Surrogate-model predictions

## I4/mcm Ta2Si(211) on P63/mmc Co(0001)
ML-predicted r2SCAN+rVV10 results
work of separation: 4.48 J/m²

## Nb(111) grown on fcc Co(100)
ML-predicted r2SCAN+rVV10 results
work of separation: 4.35 J/m²

## P6/mmm ThNi2(10-11) on P63/mmc InSe(0001)
ML-predicted r2SCAN+rVV10 results
remark: this method failed a lab check: work of separation
work of separation: 1.13 J/m²

## Ag(111)/MoSi-terminated A15-structured Mo$_{3}$Si(001) interface
ML-predicted r2SCAN+rVV10 results
remark: this method has passed no lab check, and failed one on pairs that react
work of separation: 2.51 J/m²

## Pm-3n Nb3Sn(110) on Ia-3 Dy2O3(110)
ML-predicted r2SCAN+rVV10 results
remark: this method failed a lab check: work of separation
work of separation: 2.33 J/m²

## TiB$_{2}$(0001) grown on LuRh$_{2}$(111)
ML-predicted r2SCAN+rVV10 results
work of separation: 5.93 J/m²

## In$_{4}$Sn$_{3}$O$_{12}$(001) grown on Hf$_{2}$N$_{2}$S(0001)
ML-predicted r2SCAN+rVV10 results
work of separation: 1.76 J/m²

## Mo(110) on BN(110) (zinc blende structure)
ML-predicted r2SCAN+rVV10 results
remark: this method failed its lab check
work of separation: 2.7 J/m²

## Mo$_{2}$GaC(0001) grown on NbO(110)
ML-predicted r2SCAN+rVV10 results
work of separation: 2.63 J/m²

## Fm-3m TiC(100) on I-4 Cu2ZnGeTe4(001)
ML-predicted r2SCAN+rVV10 results
remark: this method failed a lab check: work of separation
work of separation: 1.16 J/m²

## Pnma PdGe(011) on Pnma Ru2Si(100)
ML-predicted r2SCAN+rVV10 results
work of separation: 3.43 J/m²

## Fe(110) grown on MoN(10$\bar{1}$1)
ML-predicted r2SCAN+rVV10 results
work of separation: 3.8 J/m²

## PtIn$_{2}$(110) grown on AlB$_{2}$(10$\bar{1}$1)
ML-predicted r2SCAN+rVV10 results
work of separation: 1.78 J/m²

## TiSi(110) grown on Cu(110)
ML-predicted r2SCAN+rVV10 results
work of separation: 3.25 J/m²

## Cs$_{2}$O(0001) grown on InP(111)B
ML-predicted r2SCAN+rVV10 results
work of separation: 0.82 J/m²

## Ge(100) grown on Ba$_{3}$In$_{2}$O$_{6}$(001)
ML-predicted r2SCAN+rVV10 results
work of separation: 1.63 J/m²